ML-r2SCAN predicts that HfNP (C2, No. 5) has a magnitude of dh of 1.55 pC/N.
ML-r2SCAN gives PbIn2O4 (Ama2) a magnitude of dh of 1.88 pC/N.
ML-r2SCAN gives MoHg3S4Br (P63mc, No. 186) a magnitude of dh of 4.03 pC/N.
ML-r²SCAN+U and HSE06 gives TiPdCa2O6 (Fdd2, No. 43) a magnitude of dh of 4.65 pC/N.
ML-r²SCAN+rVV10 and r²SCAN predicts that BAlP2 (P-4m2, No. 115) has a magnitude of dh of 0.00 pC/N.
ML-r²SCAN+U and HSE06 predicts that AlBi2CaO6 (R3, No. 146) has a magnitude of dh of 13.10 pC/N.
ML-r²SCAN and HSE06 gives AlGd3O6 (Cmc21, No. 36) a magnitude of dh of 0.70 pC/N.
ML-r²SCAN+rVV10 and HSE06 gives Ba2TeSe5 (C2, No. 5) a magnitude of dh of 3.90 pC/N.
ML-r2SCAN gives Ca3Zn3TeO14P2 (P321, No. 150) a magnitude of dh of 0.00 pC/N.
ML-r2SCAN predicts that MoBe2CaN4 (Pmn21, No. 31) has a magnitude of dh of 1.40 pC/N.
ML-r²SCAN+rVV10 and r²SCAN predicts that In2CdSiAs4 (I-42m, No. 121) has a magnitude of dh of 0.00 pC/N.
ML-r²SCAN+U and HSE06 predicts that MgMnSO6 (P312) has a magnitude of dh of 0.01 pC/N.
ML-r2SCAN gives YBSe3 (Cc) a magnitude of dh of 5.62 pC/N.
ML-r²SCAN+rVV10 and r²SCAN gives In2CaSiAs4 (I-42m, No. 121) a magnitude of dh of 0.00 pC/N.
ML-r2SCAN predicts that Ba5Sr2La4Si2W2N14 (P1, No. 1) has a magnitude of dh of 3.63 pC/N.
ML-r²SCAN+rVV10 and r²SCAN gives AgCuGaInSe2S2 (Cm, No. 8) a magnitude of dh of 0.80 pC/N.
ML-r2SCAN gives Ca2ZrSi8O20 (I422) a magnitude of dh of 0.00 pC/N.
ML-r²SCAN+rVV10 and r²SCAN gives ZnMgTe2 (Cm, No. 8) a magnitude of dh of 0.27 pC/N.
ML-r2SCAN gives CrMg2CaN4 (Pmn21, No. 31) a magnitude of dh of 1.22 pC/N.
ML-r2SCAN predicts that ThSiSeS3 (C2) has a magnitude of dh of 3.60 pC/N.
ML-r²SCAN+rVV10 and r²SCAN predicts that HgCaSe2 (P-4m2, No. 115) has a magnitude of dh of 0.30 pC/N.
ML-r2SCAN gives Ag4ZnMgGe2S8 (P3, No. 143) a magnitude of dh of 0.41 pC/N.
ML-r²SCAN+rVV10 and r²SCAN predicts that AgIn3P2Te2 (P-4m2) has a magnitude of dh of 0.03 pC/N.
ML-PBEsol+U gives Rh2AlFeCu2O7 (R3m, No. 160) a magnitude of dh of 0.17 pC/N.